Machine-learning estimates, not calculations

When the complex formed by gallium at the titanium position and interstitial nitrogen in rutile (titanium dioxide) is calculated with estimated HSE06 hybrid DFT, the pair binding energy for Ga_Ti⁻ + N_i³⁺ ⇌ (Ga_Ti–N_i)²⁺ (positive = bound) is 0.6 eV. We ran estimated HSE06 hybrid DFT on a vacancy of Si next to interstitial Be in diamond cubic Si (space group Fd-3m) and found that its pair binding energy for n-type limit, EF = Ec (positive = bound) is 1.92 eV. When the complex formed by sulfur at the oxygen position and interstitial iron in bixbyite indium oxide is calculated with ML-estimated HSE06 hybrid DFT, the pair binding energy for S_O⁰ + Fe_i²⁺ ⇌ (S_O–Fe_i)²⁺ (positive = bound) is 0.22 eV. We ran ML-estimated HSE06 hybrid DFT on the complex formed by hafnium at the beryllium position and hafnium at the beryllium position in wurtzite beryllium oxide (remark: shallow levels aren't counted) and found that its charge-state transition level (0/-) referenced to the VBM is 8.26 eV.